Sc4CN5 (space group Immm), C and Sc on each other's sites, charge: 0 by ML-r²SCAN => energy to exchange two nearby atoms 5.44 eV
KTlGeCa5 (space group I4/mcm), neutral missing Ca atom (VCa), Ca-rich limit by ML-r²SCAN => defect formation energy 0.84 eV
amorphous Se82La18 oxide by ML-r²SCAN (remark: a learned potential made the glass) => formation energy -1.82 eV/atom
V2O3(SeO4)2 (space group C2/c), interstitial H by ML-r²SCAN with HSE06 band edges (remark: further charges may be stable) => transition level above valence band (+1/0) 2.43 eV
PdSeO (space group Pbca) by ML-HSE06 => electronic permittivity 8.5
interface of MgSe0.5625S0.4375 with Ga0.625In0.375P, strained to In0.375Al0.625As (001) by ML-HSE06 + spin-orbit coupling (remark: this method failed a lab check) => hole barrier from the first layer into the second -1.69 eV
crystalline YN on amorphous Al2O3 by ML-r²SCAN (remark: a learned potential made the glass) => unrelaxed work of separation 2.12 J/m²
Si0.35Al0.34Y0.31O1.67 glass by ML-r²SCAN (remark: a learned potential made the glass) => formation energy -3.27 eV/atom
YbV2CrSi9 (space group P2) by ML-r²SCAN => bulk modulus 144 GPa
C4H5AuN2 (space group P21/c) by ML-r²SCAN+rVV10 => hole mass 1.42 m_e
Zn3Bi on amorphous Al2O3 with 7 O/nm² between them by ML-r²SCAN (remark: a learned potential made the glass) => unrelaxed work of separation 2.54 J/m²
HfRu(110) contact on AlF3(01-12) by ML-r²SCAN+rVV10 with HSE06 band edges (remark: this method failed a lab check) => electron barrier 3.08 eV
CaGeSe2 (space group Pmc21) by ML-HSE06 => electronic permittivity 10.8
Lu3C2N (space group P-3m1) by ML-r²SCAN => plasma frequency 4.32 eV
interface of In0.1875Ga0.8125As0.6875P0.3125 with Al0.5In0.5As, strained to InP (001) by ML-HSE06 + spin-orbit coupling (remark: this method failed a lab check) => hole barrier from the first layer into the second 0.33 eV
GaS (space group P63/mmc), S interstitial (S_{i}) by an ML model of the study of a defect (r²SCAN+rVV10, against HSE06's band edges) (remark: further charges may be stable) => defect's formation energy in mid-gap, under the growth that favours it 1.77 eV